Machine-learning estimates, not calculations

AuSn4(001) [Ccce] on top of SnSe2(0001) [P-3m1] was studied in ML-estimated r2SCAN+rVV10 (remark: this method failed a lab check: work of separation), where its work of separation (WoS) equals 0.49 J/m².
Bi2Se3(0001) [R-3m] on top of YVO4(100) [I41/amd] was studied in ML-estimated r2SCAN+rVV10, where its work of separation (WoS) equals 0.29 J/m².
FeAl6(001) [Cmcm] on top of ZrO2(101) [P42/nmc] was studied in ML-estimated r2SCAN+rVV10 (remark: this method failed a lab check: work of separation), where its work of separation (WoS) equals 1.43 J/m².
Within ML-estimated r2SCAN+rVV10, FeRh(100) [Pm-3m] on top of Sr3P4(010) [Fdd2] (remark: this method failed a lab check: work of separation) is found to have a work of separation (WoS) of 2.33 J/m².